These calculated values have been blurred a little, so none is exact

* ferroelectric orthorhombic HfO2, Mg on the Hf site next to N on the O site: approximate HSE06 (remark: Mg_Hf–N_O(-1) has rearranged away from the named sites; the host may rearrange around Mg_Hf–N_O(-1)) transition level above valence band (-1/-3) 2.3 eV
* zinc-blende GaSb, La_int, q = +3: approximate r2SCAN rate-limiting migration barrier (in all three dimensions) 1.69 eV
* wurtzite GaN, Li_Ga-Sc_Ga pair: approximate HSE06 equilibrium binding energy at mid-gap 0.35 eV
* 4H-SiC, complex of a Si_C substitution and interstitial oxygen: approximate HSE06 association energy for Si_C(0) + O_i(0) → Si_C–O_i(0) 1.4 eV
* alpha-Al2O3 (space group R-3c), Ge at an Al site next to a V_O vacancy: approximate HSE06 (remark: Ge_Al–v_O can rearrange into a lower defect) energy lowering upon pairing, Ge_Al(0) + v_O(0) → Ge_Al–v_O(0) 2.18 eV
* HfSiO4 (space group I41/amd), interstitial Fe atoms carrying total charge +3, zircon-type, unpaired electrons: 5: approximate r2SCAN migration barrier (along [0 0 1]) 0.63 eV
* 2H-MoS2 (space group P63/mmc), Cl_S-F_S complex: approximate HSE06 (remark: Cl_S–F_S(+2) has its parts in two layers) thermodynamic charge transition level (+2/+1) from the valence band 0.56 eV
* Y3Al5O12 (space group Ia-3d), interstitial Br in charge state +1, garnet: approximate r2SCAN diffusion barrier (in all three dimensions) 1.01 eV
* Hf0.5Zr0.5O2 in hafnia's polar orthorhombic form, with Hf and Zr in alternate (001) planes, La on Zr's site next to interstitial H: approximate HSE06 (+1/0) level measured from the valence band maximum 0.18 eV
* ZrSiO4 (space group I41/amd), substitutional P on the Si sublattice beside N on the O site: approximate HSE06 binding energy with pair and constituents neutral 4.08 eV
* bixbyite Y2O3, Al_Y-Ca_Y complex: approximate HSE06 binding energy at E_F = mid-gap 0.13 eV
* bulk hexagonal BN, Si replacing a B atom paired with Si on the B site: approximate HSE06 binding energy (attraction positive) for Si_B(0) + Si_B(0) → Si_B–Si_B(0) 1.18 eV
* β-Si3N4, H_i interstitial beside a magnesium atom occupying a silicon site: approximate HSE06 0/-1 level relative to the VBM 0.43 eV
* fluorite CaF2, substitutional O on the F site paired with F at an interstitial site at nearest-neighbour distance: approximate HSE06 (remark: O_F–F_i(+2) has rearranged away from the named sites; the host may rearrange around O_F(+2)) stabilization energy of the pair in O_F(+2) + F_i(0) → O_F–F_i(+2) 1.22 eV
* zinc-blende InP (space group F-43m), substitutional Zn on the In site next to one Zn atom in place of a host In atom: approximate HSE06 (remark: the host may rearrange around Zn_In–Zn_In(0)) binding energy (positive if they attract) (between neutral defects) 0.27 eV
* hexagonal La2O3, interstitial H [-1]: approximate r2SCAN migration enthalpy (within the (0 0 1) plane) 1.11 eV